Machine-learning estimates, not calculations

formula  functional  remark  work of separation [J/m²]
film of Mg(0001) [P6$_{3}$/mmc] on LaOF(100) [P4/nmm]  ML-estimated r²SCAN+rVV10  this method failed a lab check: work of separation  0.73
film of Ba$_{2}$TiSi$_{2}$O$_{8}$(100) [P4bm] on GaSe(0001) [P$\bar{6}$m2]  ML-estimated r²SCAN+rVV10  -  0.26
Cmcm Fe3Al2Si4(001) on P-62m CaAgAs(10-10)  ML-estimated r²SCAN+rVV10  this method failed a lab check: work of separation  2.21
film of Ga(111) [Cmce] on LaMg(100) [Pm$\bar{3}$m]  ML-estimated r²SCAN+rVV10  -  2.72
Fd-3m LuIr2(110) on Fd-3m NdMg2(110)  ML-estimated r²SCAN+rVV10  -  3.65
film of Lu(0001) [P6$_{3}$/mmc] on Co$_{2}$Al$_{9}$(011) [P2$_{1}$/c]  ML-estimated r²SCAN+rVV10  -  3.32
I4/m Nb4N5(100) on Im-3m W(110)  ML-estimated r²SCAN+rVV10  -  3.53
film of Ni(110) [Fm$\bar{3}$m] on Cu$_{3}$Au(111) [Pm$\bar{3}$m]  ML-estimated r²SCAN+rVV10  -  3.28
film of NiGe(101) [Pnma] on FeRh(110) [Pm$\bar{3}$m]  ML-estimated r²SCAN+rVV10  -  3.27
film of Cu(100) [Fm$\bar{3}$m] on Nb$_{3}$Te(110) [Pm$\bar{3}$n]  ML-estimated r²SCAN+rVV10  -  3.98
film of TiW(100) [Fd$\bar{3}$m] [bcc (100)] on Ca$_{3}$SnO(100) [Pm$\bar{3}$m]  ML-estimated r²SCAN+rVV10  this method failed a lab check: work of separation  1.16
film of CuAl$_{2}$(110) [I4/mcm] on Al$_{5}$C$_{3}$N(0001) [P6$_{3}$/mmc]  ML-estimated r²SCAN+rVV10  this method failed a lab check: work of separation  1.12
film of ScAl$_{3}$(110) [Pm$\bar{3}$m] on Nb$_{3}$Si$_{2}$(110) [P4/mbm]  ML-estimated r²SCAN+rVV10  -  3.48
film of SrCuAs(10$\bar{1}$0) [P6$_{3}$/mmc] on BaMg$_{2}$P$_{2}$(10$\bar{1}$1) [P$\bar{3}$m1]  ML-estimated r²SCAN+rVV10  -  0.91
film of ScB$_{2}$(11$\bar{2}$0) [P6/mmm] on YIr$_{2}$(100) [Fd$\bar{3}$m]  ML-estimated r²SCAN+rVV10  -  4.51
film of CaSnO$_{3}$(010) [Pnma] on NaHoS$_{2}$(10$\bar{1}$4) [R$\bar{3}$m]  ML-estimated r²SCAN+rVV10  -  1.72
film of Ir$_{2}$Si(010) [Pnma] on B$_{13}$C$_{2}$(01$\bar{1}$2) [R$\bar{3}$m]  ML-estimated r²SCAN+rVV10  -  3.87
film of MoC(10$\bar{1}$1) [P$\bar{6}$m2] on WC(10$\bar{1}$0) [P$\bar{6}$m2]  ML-estimated r²SCAN+rVV10  -  4.96
Fddd TiSi2(111) on Fm-3m RbI(100)  ML-estimated r²SCAN+rVV10  this method failed a lab check: work of separation  0.3
film of ZnSe(111)B [F$\bar{4}$3m] on KHoS$_{2}$(0001) [R$\bar{3}$m]  ML-estimated r²SCAN+rVV10  -  0.78
film of ZrPtGe(100) [Pnma] on TiSi$_{2}$(010) [Fddd]  ML-estimated r²SCAN+rVV10  -  3.27
P-6m2 NbN(10-11) on Cmcm TaB(010)  ML-estimated r²SCAN+rVV10  -  4.28
film of ZrO$_{2}$(110) [Fm$\bar{3}$m] on Ge(110) [Fd$\bar{3}$m]  ML-estimated r²SCAN+rVV10  -  1.15
film of NbSi$_{2}$(0001) [P6$_{2}$22] on Ho(10$\bar{1}$1) [P6$_{3}$/mmc]  ML-estimated r²SCAN+rVV10  -  3.12